Machine-learning estimates, not calculations

We ran surrogate r2SCAN+rVV10 on K₂PtS₂(011) deposited on BaTe₃(001) and found that its interface separation energy is 0.29 J/m^2.

We ran surrogate r2SCAN+rVV10 on RuAl(110) bonded to Ta₂C(011̄2) (anti-CdI2 structure) (remark: this method has passed no lab check, and failed one on pairs that react) and found that its work of interfacial separation per unit area is 3.96 J/m^2.

We ran surrogate r2SCAN+rVV10 on Cmcm CaAg(001) on Cmcm Pd3Te2(010) and found that its interface separation energy is 2.11 J/m^2.

When FeNi(001) deposited on ZrN(100) is calculated with surrogate r2SCAN+rVV10, the interface separation energy is 2.56 J/m^2.

When Pm-3m LaMg(110) on R-3 Y6WO12(11-20) is calculated with surrogate r2SCAN+rVV10 (remark: this method failed a lab check: work of separation), the interface separation energy is 1.42 J/m^2.

We ran surrogate r2SCAN+rVV10 on Al(100) deposited on ScSe(100) and found that its interface separation energy is 1.47 J/m^2.

We ran surrogate r2SCAN+rVV10 on NbAs(001) deposited on HoN(100) (remark: this method failed a lab check: work of separation) and found that its interface separation energy is 3.99 J/m^2.

We ran surrogate r2SCAN+rVV10 on NiSb(101̄0) deposited on LiBr(100) (remark: this method failed a lab check: work of separation) and found that its interface separation energy is 0.23 J/m^2.

When Pm-3m TiRe(100) on Pbam Y4C5(100) is calculated with surrogate r2SCAN+rVV10, the interface separation energy is 2.73 J/m^2.

We ran surrogate r2SCAN+rVV10 on Pnma NiSi(111) on Fm-3m Ni(100) and found that its interface separation energy is 4.8 J/m^2.

We ran surrogate r2SCAN+rVV10 on P42/nmc ZrO2(001) on Pnma SrSnO3(010) and found that its interface separation energy is 1.69 J/m^2.

We ran surrogate r2SCAN+rVV10 on Hf₅Ge₃(101̄0) deposited on GaAs(110) (remark: this method failed a lab check: work of separation) and found that its interface separation energy is 2.41 J/m^2.

When Pm-3m MgAg(100) on P42/mnm ZnF2(100) is calculated with surrogate r2SCAN+rVV10 (remark: this method failed a lab check: work of separation), the interface separation energy is 1.43 J/m^2.

We ran surrogate r2SCAN+rVV10 on TbMg(100) deposited on Mo(100) and found that its interface separation energy is 3.31 J/m^2.

We ran surrogate r2SCAN+rVV10 on KLaO₂(101̄4) deposited on LaSeF(101̄0) and found that its interface separation energy is 0.46 J/m^2.

We ran surrogate r2SCAN+rVV10 on Mo₂C(010) deposited on BaBr₂(100) (remark: this method failed a lab check: work of separation) and found that its interface separation energy is 1.34 J/m^2.

When NbTe₂(101̄) deposited on Ni₂Si(001) is calculated with surrogate r2SCAN+rVV10, the interface separation energy is 1.49 J/m^2.

We ran surrogate r2SCAN+rVV10 on ThOS(001) deposited on Rb₂S(111) and found that its interface separation energy is 0.23 J/m^2.

When Fm-3m VN(100) on Fm-3m SnTe(110) is calculated with surrogate r2SCAN+rVV10 (remark: this method failed a lab check: work of separation), the interface separation energy is 0.68 J/m^2.

When BaAg₂(112) deposited on YPt₂(110) is calculated with surrogate r2SCAN+rVV10, the interface separation energy is 2.27 J/m^2.

When P21212 Pd7Se4(010) on Fm-3m Ar(110) is calculated with surrogate r2SCAN+rVV10 (remark: this method failed a lab check: work of separation), the interface separation energy is 0.17 J/m^2.

We ran surrogate r2SCAN+rVV10 on LaRh(001) deposited on RuGa₂(001) (remark: this method failed a lab check: work of separation) and found that its interface separation energy is 2.57 J/m^2.

When LiF(100) deposited on AgScO₂(011̄2) is calculated with surrogate r2SCAN+rVV10, the interface separation energy is 0.62 J/m^2.

When Co₂B(110) deposited on Ti₉Se₂(100) is calculated with surrogate r2SCAN+rVV10, the interface separation energy is 5.02 J/m^2.

We ran surrogate r2SCAN+rVV10 on BaCu₂Se₂(101) deposited on CaIn₂P₂(0001) and found that its interface separation energy is 1.48 J/m^2.

We ran surrogate r2SCAN+rVV10 on KBiS₂(101̄4) deposited on ThSe₂(101) and found that its interface separation energy is 0.51 J/m^2.

When Er₂O₂Se(0001) deposited on CaCO₃(0001) is calculated with surrogate r2SCAN+rVV10, the interface separation energy is 0.79 J/m^2.

When ThTe(110) deposited on BaSrTi₂O₆(110) [perovskite (100)] is calculated with surrogate r2SCAN+rVV10 (remark: this method failed a lab check: work of separation), the interface separation energy is 1.84 J/m^2.

We ran surrogate r2SCAN+rVV10 on ScNi₂(100) deposited on LiNbO₂(0001) (remark: this method failed a lab check: work of separation) and found that its interface separation energy is 1.87 J/m^2.

When YMg(100) deposited on PtCoO₂(0001) is calculated with surrogate r2SCAN+rVV10, the interface separation energy is 5.89 J/m^2.

We ran surrogate r2SCAN+rVV10 on Nb₂GaC(0001) deposited on Ge(111) (remark: this method failed a lab check: work of separation) and found that its interface separation energy is 3.37 J/m^2.

When Fd-3m LiGa(100) on Pm-3m Pd3Sn(100) is calculated with surrogate r2SCAN+rVV10, the interface separation energy is 3.23 J/m^2.